# Surrogate-model predictions for materials that may not exist (not calculations)

With ML-HSE06, we obtain for the (001) surface of Li2YAlS4 [P-1] (from the bulk band edges) an E_vac − E_VBM of 6.09 eV.
With ML-r²SCAN+rVV10, we obtain for monoclinic AuC3NH5Cl(001) surface [P21/m] (from the bulk band edges) an E_vac − E_VBM of 6.46 eV.
With ML-r²SCAN, we obtain for orthorhombic AgPdNbO4(010) surface [Imm2] (from the bulk band edges) an E_vac − E_VBM of 5.56 eV.
Calculations on orthorhombic PtTa2O6(010) surface [Pbcn] (from the bulk band edges) with ML-r²SCAN+U yield an E_vac − E_VBM of 6.72 eV.
With ML-HSE06, we obtain for orthorhombic Ta2Te3O11(010) surface [P21212] (from the bulk band edges) an E_vac − E_VBM of 8.07 eV.
With ML-HSE06, we obtain for triclinic Te10H12FeN6O2PtS4(011) surface [P-1] (from the bulk band edges) an E_vac − E_VBM of 4.78 eV.
With ML-r²SCAN, we obtain for the (103) surface of AgCsAl2Se4 [I-42m] (from the bulk band edges) an E_vac − E_VBM of 5.11 eV.
Calculations on tetragonal Cs6K3Mg2ZnAs5(100) surface [P4/mmm] (from the bulk band edges) with ML-HSE06 yield an E_vac − E_VBM of 2.05 eV.
With ML-HSE06, we obtain for the (02-21) surface of DyTm3O6 [R3] (from the bulk band edges) (remark: 4f levels left out) an E_vac − E_VBM of 6.30 eV.
With ML-r²SCAN, we obtain for tetragonal SrAgSeF(101) surface [P4/nmm] (from the bulk band edges) an E_vac − E_VBM of 4.46 eV.
Calculations on monoclinic Sm2ZrTi3O11(101) surface [C2] (from the bulk band edges) with ML-HSE06 (remark: 4f levels left out) yield an E_vac − E_VBM of 7.66 eV.
With ML-r²SCAN, we obtain for monoclinic C16H10I2O2(010) surface [C2/c] (from the bulk band edges) an E_vac − E_VBM of 5.43 eV.